Estimates, from a fitted model

Columns: ML-estimated incompressibility [GPa]; ML-estimated energy of formation [eV atom⁻¹]; ML-estimated polycrystalline shear modulus [gigapascals]; ML-estimated Debye temperature [kelvin]; ML-estimated highest optical phonon frequency [cm⁻¹]
VNbCr2O8 (P42/mnm) is 144 -2.53 93 601 876
DyBi3P4O16 is 75 -2.35 42.9 363 1101
Ca0.3La1.25Ba0.85Sr0.6Cu3O6.4 is 106 -2.19 59 390 609
PrRu4Pb12 is 71 -0.07 28.0 164 186
hexagonal Hf2Zr (P63/mmc) is 103 -0.07 46.9 240 140
cubic Mn2Ga2O7 (Fd-3m) is 248 -2.01 110 623 737
La2Ba6Sn4O17 is 127 -2.86 64 408 705
CsBi3Cl10 is 18.4 -1.22 9.0 148 288
V4Sb2O15 is 51 -2.05 33.7 391 1022
LaCo2Sb2 is 78 -0.59 45.8 278 236
IrH is 262 0.15 92 320 815
monoclinic Mg2BiO3 (C2/m) is 103 -2.29 58 398 610
orthorhombic AlZnO3 (Pnma) is 217 -2.60 106 701 730
hexagonal Sb0.54Sn0.46 (P63/mmc) is 44.7 -0.07 23.1 207 124
Li2SrSn is 31.5 -0.53 22.7 281 319
MgZn(SiO3)2 is 129 -2.94 77 647 1053